Cr(BH3)Cl3 (space group P-1) by ML-r2SCAN with spin–orbit coupling => VB spin-splitting coefficient α 0.0000 eV Å
orthorhombic Co2 Ir1 Y2 (space group Immm) by ML-r2SCAN => ferromagnetic stabilization energy relative to the lowest competing magnetic order -14 meV per magnetic atom
monoclinic B1 La4 S2 Sb1 (space group P2/m) by ML-r2SCAN+rVV10 => interband imaginary permittivity ε″ at 1 eV 12.3
Ti5Si3C (space group Pm) by ML-r2SCAN => ρλ along the worst axis 27.6 ×10⁻¹⁶ Ω m²
Ga₀.₅In₀.₅Sb/In₀.₃₇₅Al₀.₃₁₂₅Ga₀.₃₁₂₅Sb interface, pseudomorphic on GaSb(110) by ML-HSE06 with spin–orbit coupling => predicted Eg(second layer) 0.77 eV
trigonal Ce2 In2 Rh1 Sr3 Zr3 (space group P3) by ML-r2SCAN => small-sphere absorption in water over the 700–1350 nm range 5.46 μm²/μm³
rhombohedral Bi1 F6 Mg1 (101̄1) surface (space group R3̄) by ML-r2SCAN => filled surface-state position with respect to the VB maximum 0.249 eV
triclinic Bi4 Cd3 In2 Se6 Te6 (space group P1) by ML-HSE06 => predicted minimum vertical gap between the valence and conduction bands 1.55 eV